Estimates, from a fitted model

# ML-estimated bulk modulus [GPa]; ML-estimated Debye temperature Θ_D [K]
Cs<sub>0.9</sub>Rb<sub>2.1</sub>Mn<sub>2</sub>O<sub>4</sub> (cesium rubidium manganese oxide) | 44 239
Sm<sub>2</sub>Se<sub>4</sub>O<sub>11</sub> | 45 276
Sn(Cr<sub>3</sub>O<sub>4</sub>)<sub>2</sub> | 160 522
Pb<sub>2</sub>MgGe<sub>2</sub>O<sub>7</sub> | 71 300
B4Rh | 240 707
CrO (chromium oxide) | 150 513
La<sub>5</sub>Te<sub>5</sub>O<sub>17</sub> | 70 298
Sc4B5 | 150 795
Si2P3Pd | 110 445
MoPO4 | 79 465
Hf2AsC | 190 386
Al<sub>2.01</sub>SiO<sub>5.1</sub>F<sub>0.9</sub>H<sub>0.43</sub> | 160 810
Lu5Ga2O12 | 160 394
KAs(SiO<sub>3</sub>)<sub>2</sub> | 40 394
Na<sub>3</sub>GaCr<sub>4</sub>O<sub>9</sub> (sodium gallium chromium oxide) | 150 582
CrSeBr | 19 213
K<sub>2</sub>Zn<sub>4</sub>GeAs<sub>2</sub>Se<sub>10</sub> | 25 194
GaCO<sub>3</sub> | 120 559
Sn-Co compound Sn<sub>3</sub>Co<sub>4</sub> | 140 341
Rh5Ge3 | 200 324
LiCuSeO | 47 266
RbP<sub>2</sub>H<sub>7</sub>O<sub>9</sub> | 26 342
Na0.54Ca0.7Mg0.46Ti0.3Si2O6 | 100 632
CsSrErSF4 | 42 252
Zr<sub>4</sub>Fe<sub>2</sub>O (zirconium iron oxide) (Fd-3m) | 150 312
As<sub>2</sub>HfNi<sub>4</sub> | 170 335
TbNiO<sub>3</sub> (terbium nickel oxide) (Pnma) | 180 460
Rb<sub>2</sub>Cu<sub>2</sub>O<sub>3</sub> (rubidium copper oxide) | 41 236
YbO2Sb2 | 70 233
FNa<sub>3</sub>Se | 37 359
Mn<sub>0.66</sub>Pb<sub>0.34</sub>O (manganese lead oxide) | 90 319
Nd<sub>4</sub>TiSi<sub>4</sub> (neodymium titanium silicide) | 80 323